Crystal & Space group & Case & Theory & Remark & Result \\
\hline
NdLuSc$_{2}$O$_{6}$ & Pmn2$_{1}$ & - & ML-r2SCAN & - & hole eff. mass 2.69 m₀ \\
BaZrO$_{3}$ & I4/mcm & oxygen vacancy defect, in the growth limit that most favours this defect & ML-r²SCAN with HSE06 band edges & further charges may be stable & formation energy (E$_{F}$ = E$_{g}$/2) -1.93 eV \\
Cu$_{3}$O$_{2}$(SO$_{4}$) & P2$_{1}$ & - & ML-HSE06 & - & high-frequency relative permittivity 3.56 \\
Tm18ScMn2Ga5Co6 & Pm & - & ML-r2SCAN & - & K$_{0}$ 65 GPa \\
ZrSe$_{2}$ monolayer/Ti$_{2}$CCl$_{2}$ & - & - & ML-r²SCAN+rVV10 & - & unrelaxed work of adhesion 0.24 J/m² \\
Ti$_{5}$WGa$_{4}$ & P4/mmm & - & ML-r2SCAN & - & modulus of elasticity in shear 63 GPa \\
CaErGe$_{3}$ & Cmcm & (1 3 1)-oriented surface & ML-r2SCAN & - & surface energy 0.68 J/m² \\
LiInTe2 & I-42d & At on Te's site & an ML model of the study of a defect (r²SCAN+rVV10, against HSE06's band edges) & further charges may be stable & energy of formation of the defect with the Fermi energy at the gap centre, in the growth limit that favours it 0.81 eV \\
CoSb$_{2}$Te$_{4}$ homobilayer & - & - & ML-r²SCAN+rVV10 & this method failed a lab check & work of adhesion 0.366 J/m² \\
amorphous Sc49B34Sr17 oxide & - & - & ML-r2SCAN & a learned potential made the glass & static k value 12.5 \\
Al & - & Rh as a dilute alloying solute & ML-r2SCAN & - & solution enthalpy referenced to the pure solute element -2.19 eV \\
Fe(110) on Ta$_{2}$O$_{5}$(111) & - & - & ML-r²SCAN+rVV10 with HSE06 band edges & - & n-type Schottky barrier height 0.91 eV \\
Rb2Co5O13 & P21/c & - & ML-r²SCAN+U and HSE06 & - & static dielectric constant ε$_{0}$ 9.9 \\
La$_{2}$MnZrS$_{6}$ & P2$_{1}$/c & Mn_Zr + Zr_Mn antisite pair, charge: 0 & ML-r2SCAN & - & formation energy of a pair of neighbouring anti-site defects 0.60 eV \\
Pt$_{2}$Be$_{2}$AuAlS$_{6}$ & P-1 & - & ML-HSE06 & - & estimated band gap 1.36 eV \\
Fe$_{53}$Co$_{23}$B$_{24}$ amorphous alloy & - & - & ML-r2SCAN & a learned potential made the glass & density ρ 7.56 g/cc \\
Ca7Cu2Ge3Pt7 & I4mm & - & ML-PBEsol + SOC & - & electron-phonon resistivity at 300 K 38.6 μΩ-cm \\
Cu$_{5}$Ge$_{3}$Bi$_{4}$Pt$_{3}$Au$_{5}$ & P3m1 & - & ML-r2SCAN & - & E$_{f}$ -0.07 eV/atom \\
VN(100)/MnAl(001) & - & - & ML-r²SCAN+rVV10 & this method failed a lab check & interfacial work of separation 2.77 J/m² \\
Zr$_{2}$InC & P6$_{3}$/mmc & - & ML-r2SCAN & - & intraband plasma frequency 3.87 eV \\
V$_{4}$Al$_{5}$ & I4/mmm & - & ML-r2SCAN & - & intraband plasma frequency 2.51 eV \\
CsTc(O$_{2}$)$_{2}$NCl & P2$_{1}$2$_{1}$2$_{1}$ & - & ML-r²SCANh & without LO-TO splitting & top zone-centre optical mode 1381 cm^-1 \\
Ti$_{2}$NbIr$_{3}$ & Cmmm & (0 1 0)-oriented surface & ML-r2SCAN & - & surface energy 2.39 J/m² \\
amorphous Hf63Ta15Si11Al11 oxide & - & - & ML-r²SCAN+rVV10 & a learned potential made the glass & E$_{form}$ -3.47 eV/atom \\
Pt2AgCd & R-3m & - & ML-r²SCAN+rVV10 & - & modulus of elasticity in shear 55 GPa \\
Li2CdGeSe4 & I-4 & Ir on Ge's site & ML-r²SCAN with HSE06 band edges & further charges may be stable & acceptor ionization energy (0/-) 1.88 eV \\
film of MoSi$_{2}$ on CdS(000-1) & - & - & ML-r2SCAN & - & areal energy density of the interface 1.69 J/m² \\
ZnF$_{2}$(100)/Co$_{2}$MnSi(110) & - & - & ML-r²SCAN+rVV10 & this method failed a lab check & interfacial work of separation 1.26 J/m² \\
a-As$_{68}$Sb$_{2}$Te$_{30}$ & - & - & ML-r²SCAN+D3 & a learned potential made the glass & E$_{form}$ 0.12 eV/atom \\
Mn$_{3}$Ni & R-3m & (40-41)-oriented surface & ML-r2SCAN & - & surface energy 1.81 J/m² \\
MgZnSi$_{2}$As$_{4}$ & I-4 & Mg_Zn + Zn_Mg antisite pair, charge: 0 & ML-r2SCAN & - & formation energy of a pair of neighbouring anti-site defects -0.02 eV \\
a-(SiO$_{2}$)$_{0.73}$(CaO)$_{0.18}$(ZrO$_{2}$)$_{0.09}$ & - & - & ML-r²SCAN with HSE06's shift & a learned potential made the glass; this method failed a lab check & estimated Tauc gap 6.01 eV \\